Estimated by a model fitted to DFT

According to ML-r2SCAN+rVV10, P4/mmm SrNb4O6(001) on Fm-3m PaAs(100) has a work of separation of 2.2 J/m².

At the ML-r2SCAN+rVV10 level, PtCoO2(01-12) with a titanium diselenide (0001) overlayer shows a work of separation of 0.9 J/m².

At the ML-r2SCAN+rVV10 level, Pm-3m KMgF3(110) on Fd-3m Ge(100) shows a work of separation of 0.6 J/m².

According to ML-r2SCAN+rVV10, gold(111) bonded to Al-terminated aluminum diboride (0001) (aluminium diboride type) (remark: this method has passed no lab check, and failed one on pairs that react) has a work of separation of 3.1 J/m².